Approximate values from a learned model (not calculations)

Calculations on LiNa2Cl3 (R-3m, #166) with ML-r²SCAN + spin-orbit coupling yield a k-linear spin-splitting coefficient of the valence band of 0.0000 eV Å.